Surrogate-model predictions

| crystal | symmetry | system | functional | result |
|---|---|---|---|---|
| wurtzite BeO | - | H interstitial beside substitutional In on the Be sublattice | estimated HSE06 | complex binding energy, In_Be(+1) + H_i(+1) → In_Be–H_i(+2) -0.73 eV |
| zinc-blende CdTe | - | P on the Te sublattice as a nearest neighbour of Nb on the Cd sublattice | estimated HSE06 | binding energy of the pair in charge state 0 0.52 eV |
| α-Ge | - | Te_Ge-Na_i pair | estimated HSE06 | pair binding energy for a Fermi level at mid-gap -0.54 eV |
| polar orthorhombic HfO2 | - | one Na atom in place of a host Hf atom as a nearest neighbour of interstitial Co | ML-estimated HSE06 | binding energy (attraction positive) for Na_Hf(-3) + Co_i(+2) → Na_Hf–Co_i(-1) 1.98 eV |
| zinc-blende ZnSe | - | nearest-neighbor pair of a vacancy on the Se site and F on the Se site | ML-estimated HSE06 | reaction energy gain for F_Se(-1) + v_Se(0) → F_Se–v_Se(-1) 0.85 eV |
| HfZrO4 | Pc | complex of arsenic replacing an oxygen atom and a V_O vacancy, an ordered alloy | ML-estimated HSE06 | binding energy at E_F = mid-gap 1.58 eV |
| cubic GaAs | - | complex of Al at a Ga site and a Ga vacancy | surrogate HSE06 | binding energy associated with Al_Ga(0) + v_Ga(0) → Al_Ga–v_Ga(0) 0.03 eV |
| 4H-SiC | - | Pd atom occupying a C site beside C at a Si site | ML-estimated HSE06 | binding energy (positive if they attract) (Fermi level at the conduction band's bottom) 1.91 eV |